Learned estimates of DFT results for possibly hypothetical materials:

amorphous Si60La20Sc20 oxynitride with 27% N by ML-r2SCAN meta-GGA (remark: a learned potential made the glass) → formation energy -2.70 eV per atom
Be4P2Te (space group P3m1) by ML-r2SCAN+rVV10 → modulus of elasticity in shear 59 GPa
α-W(100)/cubic LaNi₂(100) interface by ML-r2SCAN+rVV10 (remark: this method failed a lab check) → work of interfacial separation 4.30 J/m^2
FeCo₄H₃ (space group P4/mmm, tetragonal), (110) slab by an ML model of the study of adsorption in HSE06 (starting from r2SCAN's structures) → ΔE_H* (HSE06) -0.61 eV
NbOBr₃ (niobium oxytribromide) (space group P2₁2₁2₁, orthorhombic) by ML-HSE06 hybrid DFT → clamped-ion dielectric permittivity ε(∞) 4.32
BaAc₂S₄ (space group Pnma, orthorhombic) by ML-r2SCAN+rVV10 → effective mass of electrons 0.60 m0
Bi₂Zr₆O₁₅ (space group Pc, monoclinic) by ML-r2SCAN meta-GGA → mh* 3.5 m0
Gd3Lu5HfAg2O15 (space group P-1) by ML-r2SCAN meta-GGA → mh* 3.9 m0
GaFe5Cu2Rh12 (space group Pmmn) by ML-r2SCAN meta-GGA → modulus of elasticity in shear 91 GPa
PdMoCoAgZnSi (space group P4/nmm, tetragonal) by ML-r2SCAN meta-GGA → formation energy per atom -0.19 eV per atom
2L-LuFCl by ML-r2SCAN+rVV10 (remark: this method failed a lab check) → interlayer separation energy 0.229 J/m^2
Cs₂LiGaCl₆ (space group P3̄m1, trigonal) by ML-HSE06 hybrid DFT → clamped-ion dielectric permittivity ε(∞) 2.75
Hf2V3Rh (space group R-3m) by ML-r2SCAN meta-GGA → formation energy per atom -0.37 eV per atom
Ti₂PtAuBN (space group P3̄m1, trigonal) by ML-r2SCAN meta-GGA → formation energy per atom -1.06 eV per atom
Cs₈Sr₆Lu₆SnTe₇O₄₂ (space group P1̄, triclinic) by ML-HSE06 hybrid DFT → predicted bandgap energy 3.89 eV
Ca5MnO6 (space group C2/m), (40-1) surface by ML-r2SCAN+U → E_vac − E_VBM 3.30 eV
Cd in an hcp Co matrix (T = 500 K) by ML-r2SCAN meta-GGA → free energy of grain boundary segregation -0.59 eV
Na₂Nb₄O₁₁ (space group Cc, monoclinic) by ML-r2SCAN meta-GGA (remark: without LO-TO splitting) → maximum zone-center phonon frequency (no LO-TO splitting) 928 cm-1
KNbₓSb₁₋ₓO₃ (x = 0.5)/LaScO₃ heterostructure, coherently strained to (001)-oriented SrTiO₃ by an ML model of a dielectric-dependent hybrid + SOC (remark: this method failed a lab check) → hole barrier from KNb₀.₅Sb₀.₅O₃ into LaScO₃ -0.59 eV
amorphous Si22Ge19As6S53 by ML-r2SCAN+D3 (remark: a learned potential made the glass) → predicted band gap (tail states excluded) 2.11 eV
Ti₃Ta₂MoB₄ (space group Amm2, orthorhombic), (011) slab by ML-r2SCAN meta-GGA → specific surface energy 3.25 J/m^2
a-Ti–W–Se (65 at.% Ti, 11 at.% W and 24 at.% Se) by ML-r2SCAN+rVV10 (remark: a learned potential made the glass) → formation energy -0.52 eV per atom
Zn12Ga6Te14O7 (space group P2221) by ML-r2SCAN meta-GGA → effective mass of electrons 0.182 m0
Cs₂ZnTe₂ (space group P3m1, trigonal), (101̄2) slab by ML-r2SCAN+rVV10 → specific surface energy 0.24 J/m^2